Estimated by a model fitted to DFT

1. vanadium carbide (001)–gallium(010) interface: estimated r2SCAN+rVV10 (remark: this method has passed no lab check, and failed one on pairs that react) ideal work of separation 1.54 J/m²
2. film of holmium monosulfide (100) on Zr3Te(100): estimated r2SCAN+rVV10 ideal work of separation 1.74 J/m²
3. film of sodium bromide (110) on cubic zirconia(110): estimated r2SCAN+rVV10 ideal work of separation 0.51 J/m²
4. film of Cu3Au(100) on indium nitride (11-20): estimated r2SCAN+rVV10 (remark: this method failed a lab check: work of separation) ideal work of separation 2.24 J/m²
5. film of iridium monosilicide (010) on HgIn(10-14): estimated r2SCAN+rVV10 ideal work of separation 2.07 J/m²
6. film of copper indium sulfide (110) on TiNb3O6(10-11): estimated r2SCAN+rVV10 ideal work of separation 1.05 J/m²
7. molybdenum monoboride (112)–platinum(111) interface: estimated r2SCAN+rVV10 (remark: this method has passed no lab check, and failed one on pairs that react) ideal work of separation 4.34 J/m²
8. film of indium fluoride (01-12) on hexagonal gallium nitride (10-10): estimated r2SCAN+rVV10 ideal work of separation 1.27 J/m²
9. film of scandium diboride (0001) on palladium tetrafluoride (100): estimated r2SCAN+rVV10 (remark: this method failed a lab check: work of separation) ideal work of separation 9.23 J/m²
10. film of beryllium oxide (10-10) on CaGa4O7(100): estimated r2SCAN+rVV10 ideal work of separation 1.77 J/m²
11. film of chromium dioxide (110) on magnesium fluoride (101): estimated r2SCAN+rVV10 (remark: this method failed a lab check: work of separation) ideal work of separation 0.87 J/m²
12. ditungsten boride (101)–Pt3Sn(111) interface: estimated r2SCAN+rVV10 (remark: this method has passed no lab check, and failed one on pairs that react) ideal work of separation 4.18 J/m²